Crystal, Space group, System, Theory, Remark, Result
rhombohedral Al8 As1 In24 P31, R3m, O substitutional on P (OP), ML-r2SCAN with HSE06 band edges, further charges may be stable, transition level above valence band (0/-1) 1.40 eV
triclinic Be6 Ga4 O36 Si9 Ti3(013̄) surface, P1̄, -, ML-r2SCAN+rVV10, -, surface energy 1.28 J/m²
orthorhombic Fe1 N2 O6, Pbca, -, ML-DFT-HSE06, -, predicted band gap 3.19 eV
La4N2Se3, C2/m, "(001) surface, from the bulk band edges", ML-DFT-HSE06, -, ionization energy 5.62 eV
monoclinic Cl12 F12 Mn4 P2 Zn3, P2₁, -, ML-DFT-HSE06, -, electronic permittivity 2.45
monoclinic tin ruthenium telluride SnRuTe(100) surface, P2₁/c, from the bulk band edges, ML-DFT-r2SCAN, -, ionization energy 4.80 eV
monoclinic As1 Be2 Ge2 Sb3, C2, As vacancy (VAs), ML-DFT-HSE06, further charges may be stable, transition level above valence band (0/-1) 0.26 eV
rhombohedral francium potassium vanadium fluoride Fr₂KVF₆, R3̄m, -, ML-r2SCAN+rVV10, -, predicted band gap 1.04 eV
NbGa3 on CdZnTe2(110), -, -, ML-r2SCAN with HSE06 band edges, this method failed a lab check, electron barrier 0.62 eV
HgNi2I6, P-31m, -, ML-r2SCAN+U, -, formation energy -0.34 eV per atom
1L HfSe₂ on an Ir(110) electrode, -, -, ML-r2SCAN+rVV10, -, unrelaxed work of separation 1.63 J/m²
KTaO₃/SrZrO₃ (substrate: Sr₀.₅Ca₀.₅HfO₃(001)), -, -, an ML model of a dielectric-dependent hybrid + SOC, this method failed a lab check, electron barrier from the first layer into the second 1.86 eV
trigonal C1 Cd1 N3 Sc1, P3₁12, "neutral N vacancy (VN), N-rich", ML-DFT-r2SCAN, -, formation energy 2.56 eV
tetragonal As1 Mg1 N1 Th1, P4/nmm, -, ML-DFT-r2SCAN, -, electronic permittivity by r2SCAN 9.2
"InS(101) (Pnnm) on a Cu(110) (Fm3̄m) substrate, fit 4", -, -, ML-r2SCAN+rVV10, this method failed a lab check, work of separation 1.63 J/m²
amorphous Si61La20Al19 oxynitride with 79% N, -, -, ML-r2SCAN+rVV10, a learned potential made the glass, Young's modulus 164 GPa
Sr₃SnO(110) (Pm3̄m) on a Pt(100) (Fm3̄m) substrate, -, -, ML-r2SCAN+rVV10, this method failed a lab check, work of separation 2.62 J/m²
cubic yttrium copper oxide YCu₃O₄(110) surface, Pm3̄n, -, ML-DFT-r2SCAN, -, adsorption energy of CH3 by r2SCAN -0.15 eV
Na2AgPS4, Pmn21, -, ML-DFT-r2SCAN, -, bulk modulus 31.3 GPa
tetragonal intermetallic MgLaGa, P4/nmm, -, ML-DFT-r2SCAN, -, shear modulus 33.7 GPa
hexagonal B2 Ca1 Ge2 La1 Ni6, P6/mmm, -, ML-DFT-r2SCAN, -, plasma frequency 3.94 eV
tetragonal platinum mercury phosphide Pt₅HgP, P4/mmm, -, ML-DFT-r2SCAN, -, shear modulus 57 GPa
La4Mg4Pb2O13, Pbam, -, ML-DD-r2SCANH with spin-orbit coupling, -, predicted band gap 2.98 eV
ZnIn/amorphous Al₂O₃, -, -, ML-DFT-r2SCAN, a learned potential made the glass; this method failed a lab check, effective work function 3.88 eV